Estimates from a network trained on simulations (not first-principles results)

Y4Cu4Si3Ir9 (space group R3m) by ML-r2SCAN meta-GGA => R at λ = 450 nm 54 %
LaRuGa4 (space group Pmma) by ML-r2SCAN meta-GGA => R at λ = 450 nm 52 %
Zn3Ni3Sn2N2 (space group Pm-3m) by ML-r2SCAN meta-GGA => R at λ = 450 nm 44 %
Cu6Ag5Te3O4 (space group I-4m2) by ML-r2SCAN meta-GGA => R at λ = 450 nm 29 %
Cu4Ge2Ga3 (space group C2/m) by ML-r2SCAN meta-GGA => R at λ = 450 nm 69 %
BaSrSc2In2 (space group P31m) by ML-r2SCAN meta-GGA => R at λ = 450 nm 44 %
La2InS4 (space group Fd-3m) by ML-r2SCAN meta-GGA => R at λ = 450 nm 20 %
LaHfCo4 (space group F-43m) by ML-r2SCAN meta-GGA => R at λ = 450 nm 59 %
Na2ZnSi (space group P63/mmc) by ML-r2SCAN meta-GGA => R at λ = 450 nm 45 %
Dy2Mg2In10Ni8Bi (space group Pm) by ML-r2SCAN meta-GGA => R at λ = 450 nm 53 %
Sc4Cu2Ni5 (space group P2/m) by ML-r2SCAN meta-GGA => R at λ = 450 nm 51 %
Ba2Pd4CoZn3 (space group P-4m2) by ML-r2SCAN meta-GGA => R at λ = 450 nm 49 %
Sr4CuGa3 (space group R-3m) by ML-r2SCAN meta-GGA => R at λ = 450 nm 55 %
AgIn6Sn2 (space group C2/m) by ML-r2SCAN meta-GGA => R at λ = 450 nm 84 %
La2NiS (space group Cmcm) by ML-r2SCAN meta-GGA => R at λ = 450 nm 37 %
Cu13Si2 (space group P222) by ML-r2SCAN meta-GGA => R at λ = 450 nm 55 %